a-B$_{0.6}$Ta$_{0.4}$O$_{1.9}$/InGaSb$_2$ gate stack
functional: ML-r2SCAN with hybrid band edges
remark: a learned potential made the glass; this method failed a lab check
conduction band offset (CBO, B$_{0.6}$Ta$_{0.4}$O$_{1.9}$ relative to InGaSb$_2$): 2.40 eV

Al$_2$Ag$_2$Te$_3$S (C2)
functional: ML-r2SCAN+rVV10
average lattice thermal conductivity κ$_L$ at 300 K without isotope scattering (Boltzmann transport equation, r2SCAN): 0.93 W/(m·K)

Ti$_2$PS$_{10}$ (P2$_1$2$_1$2), point defect $\mathrm{V_{P}}$, at the allowed chemical potentials that minimize its formation energy
functional: ML-r2SCAN+rVV10 with HSE06 band edges
remark: further charges may be stable
defect formation energy with E$_F$ halfway between the VBM and CBM: 1.79 eV

Bi2Al4O9 (Pbam, #55), Bi–Al antisite pair, charge: 0
functional: ML-r2SCAN+U
formation energy of a close antisite pair: 3.44 eV

VTiO$_4$(110) surface (C2/m), from the bulk band edges
functional: ML-HSE06
ionization potential (IP): 7.01 eV

ZnRh$_2$O$_4$(110) (Fd$\bar{3}$m)/ThOS(001) (P4/nmm) heterostructure
functional: ML-r2SCAN+rVV10 with HSE06 band edges
valence band offset E$_v$(ZnRh$_2$O$_4$) − E$_v$(ThOS): 0.13 eV

ErZn$_{12}$ deposited on SiGe(001)
functional: ML-r2SCAN with HSE06 band edges
remark: this method failed a lab check; 4f levels left out
Schottky barrier to the conduction band: 0.51 eV

RbGe$_4$O$_3$N$_2$H$_4$Cl (P2$_1$/c)
functional: ML-r2SCAN
bulk elastic modulus: 19.4 GPa

MgK$_2$GeO$_4$ (C2/c), point defect $\mathrm{V_{K}}$ (q = 0), potassium chemical potential at its upper limit
functional: ML-r2SCAN
formation enthalpy: 4.61 eV

ScHf$_2$Pt$_3$SnSiBi (Imm2)
functional: ML-r2SCAN
E$_f$: -1.07 eV atom⁻¹

Ca2Y2Al2TlGaSe10 (Cmc21)
functional: ML-r2SCAN+rVV10
remark: without LO-TO splitting
maximum zone-center phonon frequency (no LO-TO splitting): 401 1/cm

Fe$_{14}$Cr$_5$Al$_2$Nb$_3$Sr (Imm2)
functional: ML-r2SCAN
E$_f$: 0.08 eV atom⁻¹